ML-r2SCAN+rVV10 predicts that YScSe2 [R-3m, No. 166] has an elastic anisotropy index Aᵁ of 3.9.

ML-DFT-r2SCAN predicts that WCu2Zn3 [P4/mmm, No. 123] has an ε2^inter(3 eV) of 14.7.

ML-r2SCAN+rVV10 shifted to the HSE06 gap predicts that C4H6NaN3 [I-42d, No. 122] has a refractive index along the c axis at 589 nm of 1.66.

ML-DFT-r2SCAN gives Sr2TcO5 [Pnma] a crystal density of 5.36 g/cm³.

ML-r2SCAN+U shifted to the HSE06 gap gives CaVO3 [P1, No. 1] a direct absorption onset at α = 1 μm⁻¹ of 1.97 eV.

ML-DFT-r2SCAN gives Sr3Zn4La2Ga2 [C2/m] a spectral reflectance R(λ) at 550 nm of 56.8 %.

ML-HSE06 + SOC predicts that Cd0.1875Mg0.8125Te/Hg0.25Cd0.75Te on Zn0.375Cd0.625Te(001) has an estimated band gap of Cd0.1875Mg0.8125Te of 2.63 eV.

ML-DFT-r2SCAN gives BiRhYO6 [P-31c] a cohesive energy per atom of 4.85 eV per atom.

ML-DFT-r2SCAN predicts that Ba5(PO4)3Br (barium bromophosphate) [P4mm, No. 99] has an ionic dielectric constant of 7.6.

ML-DFT-r2SCAN gives La7Al3Ga14O36 [R3, No. 146] an e⁻ polaron binding energy of 127 meV.

ML-r2SCAN+rVV10 shifted to the HSE06 gap predicts that O9H6N6 [P-1, No. 2] has an Abbe number of 22.4.

ML-r2SCAN+rVV10, against HSE06's band edges gives the hydrogen interstitial (H_i) in Cu2Mn3Te4 [Pna21, No. 33] a deepest defect transition level, from the nearer of the VBM and CBM of 0.472 eV.